BeBaAsH (space group P3m1, trigonal) by ML-r²SCAN → electron density-of-states effective mass 1.4 m0
PtGaIn2Sr5 (space group R3m, rhombohedral) by ML-r²SCAN+rVV10 → absorption cross section per unit volume of a small sphere in water from 700 to 1350 nm 6.6 μm²/μm³
Ir2NiCr2 (space group C2/m, monoclinic) by ML-r²SCAN → ρ × λ (best axis) 12 ×10⁻¹⁶ Ω m²
CuPt2Ga2 (space group Immm, orthorhombic) by ML-r²SCAN → formation energy per atom including spin-orbit coupling -0.5 eV per atom
C4H16Sb2Br2O8 (space group P2_1/c, monoclinic) by ML-r²SCAN+rVV10 shifted to the HSE06 gap → birefringence at 589 nm 0.07
Cr3LiCl8 (space group R-3m, rhombohedral) by ML-r²SCAN+U+rVV10 → ρλ product along the least favorable axis 221 ×10⁻¹⁶ Ω m²
CdS0.5625Se0.4375/InP on GaSb(001) by ML-HSE06+SOC → predicted band gap of InP 1.0 eV
MgRh5La2B2 (space group P4/mbm, tetragonal) by ML-r²SCAN → imaginary dielectric function ε2 (interband only) at 1.5 eV 19